As discussed, the ML-estimated thermal conductivity k of Ca<sub>0.93</sub>Sr<sub>0.07</sub>Co<sub>1.9</sub>As<sub>2</sub> is 14 W/m·K. As discussed, the ML-estimated thermal conductivity k of AgScSe<sub>2</sub> is 1.1 W/m·K. As discussed, the ML-estimated thermal conductivity k of Er<sub>3</sub>GaBr<sub>3</sub>Cl<sub>9</sub> is 2.1 W/m·K. As discussed, the ML-estimated thermal conductivity k of Ba4ErB3O10 is 1.1 W/m·K.